Calculated results with some random noise added

approximate HSE06 gives a pair made of Ti substituting for Hf and Ca substituting for Hf in monoclinic HfO₂ (#14) an E_b (E_F = E_v + E_g/2, positive if bound) of 0.52 eV.
approximate HSE06 gives a pair made of Ga substituting for Al and C substituting for Al in α-Al₂O₃ (#167) (remark: C_Al–Ga_Al(-5) can rearrange into a lower defect; C_Al–Ga_Al(-5) has rearranged away from the named sites; the host may rearrange around C_Al–Ga_Al(-5); some electrons of C_Al–Ga_Al(-5) may be the host's own; C_Al–Ga_Al(-5) may not be converged; the host may rearrange around C_Al(-3); some electrons of Ga_Al(-2) may be the host's own) an E_b (n-type limit, E_F = E_c, positive if bound) of 1.71 eV.
approximate HSE06 predicts that a carbon divacancy in 4H-SiC (#186) has an E_b (Vac_C× + Vac_C• -> (Vac_C–Vac_C)•, positive if bound) of 1.43 eV.
approximate HSE06 gives a pair made of O substituting for N and O substituting for N in wurtzite GaN an E_b (neutral defects, positive if bound) of -0.81 eV.